Neural-network predictions

According to ML-r2SCAN, the (100) surface of YZnO2I (I212121) has a surface formation energy of 0.59 J m⁻².
According to ML-r2SCAN, dicalcium germanate (P2₁/c) has an average linear thermal expansion coefficient at 300 K of 11.4 10⁻⁶/K.
At the ML-r²SCAN+U level, Be₁₉CrO₂₀ (P4̄m2) (remark: without LO-TO splitting) shows a highest-frequency Γ mode without LO–TO splitting of 1030 cm^-1.
At the ML-r2SCAN level, Mg₄BaS₅ (Cmc2₁) shows a bulk modulus B of 51.3 GPa.
According to ML-r²SCAN with HSE06 band edges, interstitial Li in Sn7GeO16 (Immm) (remark: further charges may be stable) has a (+/0) defect level above the top of the valence band of 2.79 eV.
According to ML-r²SCAN+rVV10, a-Zr₀.₃₇Ge₀.₃₇Zn₀.₂₆O₁.₇₄ (remark: a learned potential made the glass) has a mass density of 5.05 g/cm3.
According to ML-PBEsol, γ2-Zn₃Au(211) has a surface formation energy of 0.95 J m⁻².
At the ML-r2SCAN level, CaFeCl (Imma) shows a formation energy from the elements of -1.05 eV atom⁻¹.